Estimates for ideal, clean interfaces

crystal; method; remark; work of separation [J/m²]
cubic YRh2(100) on a tetragonal Ba2PbO4(001) substrate; ML-estimated r²SCAN+rVV10; this method failed a lab check: work of separation; 1.73
cubic NbO(100) on a cubic LuPd(111) substrate; ML-estimated r²SCAN+rVV10; -; 3.02
triclinic HfZrO4(110) [baddeleyite (110)] on a tetragonal BaAl2Te4(100) substrate; ML-estimated r²SCAN+rVV10; -; 0.36
rhombohedral KErTe2(10-14) on a cubic CdTe(110) substrate; ML-estimated r²SCAN+rVV10; -; 0.46
tetragonal BaNb4O6(100) on a cubic MgAu(100) substrate; ML-estimated r²SCAN+rVV10; -; 1.96
orthorhombic ScGe2(021) on a cubic ZrW2(110) substrate; ML-estimated r²SCAN+rVV10; -; 4.1
cubic LaTe(100) on a hexagonal NbN(10-10) substrate; ML-estimated r²SCAN+rVV10; -; 2.03
cubic V(110) on a tetragonal InGaP2(100) [zincblende (110)] substrate; ML-estimated r²SCAN+rVV10; this method failed a lab check: work of separation; 3.11
cubic SrO(100) on a tetragonal MgSiAs2(001) substrate; ML-estimated r²SCAN+rVV10; -; 0.46
orthorhombic SrSn(010) on a rhombohedral Ti8C5(0001) substrate; ML-estimated r²SCAN+rVV10; -; 1.72
cubic NiAl(110) on a monoclinic TiO(20-1) substrate; ML-estimated r²SCAN+rVV10; -; 2.43
orthorhombic CdP2(010) on a cubic RbI(100) substrate; ML-estimated r²SCAN+rVV10; -; 0.44
tetragonal Zr3Te(110) on a rhombohedral LiPb(01-12) substrate; ML-estimated r²SCAN+rVV10; -; 2.23
rhombohedral SrSn2As2(0001) on a cubic Ir(111) substrate; ML-estimated r²SCAN+rVV10; -; 2.16
orthorhombic Ba2PdF6(100) on a tetragonal ZnGa2Te4(100) substrate; ML-estimated r²SCAN+rVV10; -; 0.27
cubic Pb(100) on a cubic NbIr3(100) substrate; ML-estimated r²SCAN+rVV10; -; 3.05
trigonal Ag2F(01-11) on a tetragonal AgGaSe2(101) substrate; ML-estimated r²SCAN+rVV10; this method failed a lab check: work of separation; 1.05
cubic LaSn3(110) on a tetragonal PdHg(110) substrate; ML-estimated r²SCAN+rVV10; -; 1.6
Im-3m V(111) on R-3m RbLuO2(10-14); ML-estimated r²SCAN+rVV10; this method failed a lab check: work of separation; 1.57
trigonal Co2AlSi2(01-11) on a tetragonal Co2B(211) substrate; ML-estimated r²SCAN+rVV10; -; 3.84
cubic Pd13Te3(111) on a cubic MgPd(111) substrate; ML-estimated r²SCAN+rVV10; -; 3.57
cubic YIr2(111) on a cubic Ag2O(110) substrate; ML-estimated r²SCAN+rVV10; this method failed a lab check: work of separation; 3.9
cubic TiC(100) on a tetragonal Na3PaF8(110) substrate; ML-estimated r²SCAN+rVV10; this method failed a lab check: work of separation; 0.46
tetragonal CoSn2(110) on a hexagonal BeO(0001)B substrate; ML-estimated r²SCAN+rVV10; this method failed a lab check: work of separation; 1.3
W(110) [Im-3m] on a cubic Ta(100) substrate; ML-estimated r²SCAN+rVV10; -; 5.15
hexagonal Co(10-10) on a tetragonal Hf3Ge2(110) substrate; ML-estimated r²SCAN+rVV10; -; 4.08
P-3m1 SrMg2N2(0001) on I-42m Cu2CdGeTe4(001); ML-estimated r²SCAN+rVV10; -; 0.87
Cmcm BaPd(111) on Cmcm HfGe2(001); ML-estimated r²SCAN+rVV10; -; 1.7
Ni(111) on Nb-ended Nb2AlC(0001) (211 MAX structure); ML-estimated r²SCAN+rVV10; this method has passed no lab check, and failed one on pairs that react; 5.39
Pm-3m HoTl(111) on Fd-3m LaRh2(111); ML-estimated r²SCAN+rVV10; -; 3.1
Zr(0001) in contact with IrO2(100); ML-estimated r²SCAN+rVV10; this method has passed no lab check, and failed one on pairs that react; 6.34
hexagonal LaCu2(0001) on a rhombohedral La4Ti3O12(0001) substrate; ML-estimated r²SCAN+rVV10; this method failed a lab check: work of separation; 1.23